Neural-network predictions for known or invented materials.

Formula & Symmetry & Case & Theory & Remark & Ionization potential [eV] \\
\hline
O6 Sr2 Te1 Zn1 & No. 225 & (1 1 1) facet, from the bulk band edges & ML-HSE & - & 5.9 \\
Ag3 Li1 O24 V4 W4 & No. 18 & (0 1 1) facet, from the bulk band edges & ML-HSE & - & 8.0 \\
yttrium orthoniobate & No. 2 & (0 0 1) facet, from the bulk band edges & ML-HSE & - & 8.4 \\
Ni3 Rb2 S4 & No. 70 & (0 0 1) facet, from the bulk band edges & ML-r²SCAN & - & 3.0 \\
Sr5Ge2P6 & Pbam & (110) surface, from the bulk band edges & ML-r2SCAN+rVV10 & - & 2.0 \\
O1 S1 Sr2 & No. 129 & (0 0 1) facet, from the bulk band edges & ML-HSE & - & 4.9 \\
Mg2 N3 Nb1 & No. 87 & (0 0 1) facet, from the bulk band edges & ML-r²SCAN & - & 5.0 \\
Sr2CaMoO6 & Fm-3m & (331) surface, from the bulk band edges & ML-HSE & - & 6.0 \\
Cu4 K1 Na7 O8 & No. 12 & (1 0 0) facet, from the bulk band edges & ML-HSE & - & 3.4 \\
O5 Ti1 V2 & No. 2 & (0 1 0) facet, from the bulk band edges & ML-r²SCAN & - & 4.8 \\
YBe2VN4 & I-42m & (101) surface, from the bulk band edges & ML-r²SCAN & - & 4.0 \\
La2YNbGa2O10 & P-1 & (100) surface, from the bulk band edges & ML-HSE & - & 7.1 \\
Au2 O4 Sr1 & No. 88 & (0 0 1) facet, from the bulk band edges & ML-r²SCAN & - & 6.1 \\
Au3 P7 Sn1 & No. 11 & (1 0 0) facet, from the bulk band edges & ML-HSE & - & 4.9 \\
C14H8CuN4S2 & No. 15 & (0 1 0) facet, from the bulk band edges & ML-r2SCAN+rVV10 & - & 5.6 \\
Ag2BeZrS4 & I-4 & (110) surface, from the bulk band edges & ML-r²SCAN & - & 6.3 \\
Cs2 H2 S4 Sn1 & No. 70 & (0 1 0) facet, from the bulk band edges & ML-HSE & - & 5.7 \\
KSeH·4H2O & No. 14 & (1 0 -1) facet, from the bulk band edges & ML-r2SCAN+rVV10 & - & 5.1 \\
Ba1 Mn1 S5 Y2 & No. 140 & (1 1 0) facet, from the bulk band edges & ML-r²SCAN & - & 4.8 \\
Am1 Br6 Na1 Rb2 & No. 225 & (1 0 0) facet, from the bulk band edges & ML-HSE & - & 6.4 \\
Cr1 F4 Mg1 & No. 15 & (2 4 1) facet, from the bulk band edges & ML-HSE & - & 6.5 \\
MgZn2As2 & P42/nmc & (110) surface, from the bulk band edges & ML-r²SCAN & - & 4.4 \\
Ba2 F1 In1 O3 & No. 129 & (1 0 0) facet, from the bulk band edges & ML-r²SCAN & - & 3.8 \\
Bi1 O6 Se2 V1 & No. 14 & (1 0 -1) facet, from the bulk band edges & ML-HSE & - & 6.2 \\
Ba1 Co2 O8 P2 & No. 148 & (01-12) facet, from the bulk band edges & ML-r2SCAN+U & - & 6.1 \\
Ba5V2O10 & Cmc21 & (010) surface, from the bulk band edges & ML-HSE & - & 4.5 \\
Au3 Ho3 Sb4 & No. 220 & (3 2 1) facet, from the bulk band edges & ML-HSE & 4f levels left out & 5.0 \\
Pd2 S4 Sr1 & No. 11 & (1 0 0) facet, from the bulk band edges & ML-r2SCAN+rVV10 & - & 5.4 \\
As1 K3 Li1 Na2 P17 & No. 1 & (1 0 1) facet, from the bulk band edges & ML-HSE & - & 4.7 \\
barium nickel tetrafluoride & No. 36 & (0 1 0) facet, from the bulk band edges & ML-HSE & - & 8.4 \\
laurionite-type strontium hydroxide iodide & - & (0 0 1) facet, from the bulk band edges & ML-r2SCAN+rVV10 & - & 6.3 \\
Ba(BrO3)2 & Fdd2 & (120) surface, from the bulk band edges & ML-HSE & - & 8.2 \\